Estimates, from a fitted model

# ML-estimated band gap [electron volts]; ML-estimated highest phonon frequency [THz]; ML-estimated room-temperature thermal conductivity [W/m·K]
RbBSe3O8 (P-1, no. 2), 4.62 31.6 1.43
K3Al2GaS6, 3.92 15.0 1.45
K2Ta4Se4O19, 4.14 29.0 2.01
AlTe12, 0.50 7.73 0.71
AgAl0.63Ga0.37O2, 2.84 21.8 5.7
B2S(CaO2)6, 6.01 43.5 2.13
Cs2SnI5.94F0.06, 1.27 5.51 0.410
Na2CuSbSe3, 1.40 7.28 0.58
Sm0.32Nd0.68ScO3 (Pnma, no. 62), 5.42 20.3 2.35
Rb0.9Tl0.1CuZrSe3, 0.90 7.06 0.81
CuTlSBr, 1.62 8.80 0.73
ZnSb2MnO7, 2.51 23.3 4.73
Ni0.77Fe0.23O, 3.17 14.3 14.1
Cs3Er2Cl9, 6.88 8.65 0.75
Pna21 Zn1.75O0.25NCl, 3.15 25.2 2.64
Ba2ZnGe2Se6O (P-42_1m, no. 113), 2.42 17.8 0.81
Y1.99In0.01Se2S, 2.33 8.54 2.12
Nb2S2O9, 3.37 33.9 3.70
SrLi0.1Te2Cu0.9O6, 2.43 24.3 1.54
CsBaPS4, 3.96 17.2 0.83
KAsP2S6, 2.82 17.5 1.16
Fe2GeO5, 2.40 25.2 6.9
Rb3PrBr6, 4.99 5.14 0.59
Ga4HgSb4Se, 0.52 7.26 2.77